Approximate values: calculated results with some random noise added.

Using approximate DFT (r2SCAN), we find that the peak energy of the highest guest-atom jump for diffusion of the Be_{B}-V_{B} complex in boron nitride (No. 216, zinc-blende, 4- charge state) (remark: The guest and the vacancy have formal charges of one sign, so they may repel, and be kept together only by the definition) is 2.70 eV.
In the case of Zn migration by the vacancy mechanism in La2O3 (P-3m1, hexagonal, on La's site, paired with a vacancy of La, charge -4) (remark: The guest and the vacancy have formal charges of one sign, so they may repel, and be kept together only by the definition), the peak energy of the highest guest-atom jump from approximate DFT (r2SCAN) is 0.9 eV.
The peak energy of the highest guest-atom jump that approximate DFT (r2SCAN) assigns to diffusion of the W_{Ge}-V_{Ge} complex in germanium oxide (No. 136, rutile, 2- charge state) is 3.77 eV.
Within the approximate DFT (r2SCAN) approximation, the peak energy of the highest guest-atom jump for diffusion of the O_{Si}-V_{Si} complex in elemental silicon (No. 227, diamond-cubic, 1- charge state, unpaired electrons: 1) (remark: The program warned of excitonic_instability at the lowest form or on the highest hop, so an electronic state may not be the lowest; In HSE06 the form with 3 unpaired electrons is 0.09 eV lower, and its own barrier is 2.28 eV) takes the value 1.89 eV.
Checked the approximate DFT (r2SCAN) peak energy of the highest guest-atom jump for diffusion of the S_{O}-V_{O} complex in magnesia (No. 225, rock-salt, 2+ charge state) and got 2.56 eV.
At the approximate DFT (r2SCAN) level, the peak energy of the highest guest-atom jump for Ni migration by the vacancy mechanism in ZnO (P63mc, wurtzite, on Zn's site, paired with a vacancy of Zn, charge -2, unpaired electrons: 2) is 1.04 eV.
Property: peak energy of the highest guest-atom jump; system: diffusion of the C_{O}-V_{O} complex in hafnium dioxide (No. 29, polar orthorhombic, neutral charge state); approximate DFT (r2SCAN) value: about 1.9 eV.
According to approximate DFT (r2SCAN), the peak energy of the highest guest-atom jump for diffusion of the S_{O}-V_{O} complex in strontium titanium oxide (No. 140, tetragonal, 2+ charge state) equals 1.19 eV.
Modelling diffusion of the Al_{Zn}-V_{Zn} complex in zinc(II) oxide (No. 186, wurtzite, 1- charge state) with approximate DFT (r2SCAN), one finds that the peak energy of the highest guest-atom jump is 2.0 eV.
In this work, the peak energy of the highest guest-atom jump for diffusion of the C_{O}-V_{O} complex in strontium titanium oxide (No. 140, tetragonal, neutral charge state) at the approximate hybrid DFT (HSE06) level is about 2.4 eV.
The approximate hybrid DFT (HSE06) result for the peak energy of the highest guest-atom jump of diffusion of the In_{Zn}-V_{Zn} complex in zinc(II) sulfide (No. 216, zinc-blende, 1- charge state) is 0.91 eV.
System: P migration by the vacancy mechanism in SiC (F-43m, 3C, on Si's site, paired with a vacancy of Si, charge 0, unpaired electrons: 1); functional: approximate hybrid DFT (HSE06); peak energy of the highest guest-atom jump: 5.37 eV.
The peak energy of the highest guest-atom jump that approximate hybrid DFT (HSE06) assigns to diffusion of the Sn_{Si}-V_{Si} complex in carborundum (No. 216, 3C, 1- charge state, unpaired electrons: 1) (remark: The final single points moved r2SCAN's barrier by -0.13 eV, so it depends on the k-points, or on which electronic state a run finds; At the lowest form or the saddle a carrier is only weakly bound, and spreads over much of the supercell) is about 3.37 eV.
If approximate hybrid DFT (HSE06) is used for diffusion of the Ga_{In}-V_{In} complex in indium(III) phosphide (No. 216, zinc-blende, 3- charge state), the resulting peak energy of the highest guest-atom jump is 2.29 eV.
Q: What is the approximate DFT (r2SCAN) peak energy of the highest guest-atom jump for diffusion of the Mo_{Al}-V_{Al} complex in aluminium (No. 225, fcc)? A: 2.64 eV.
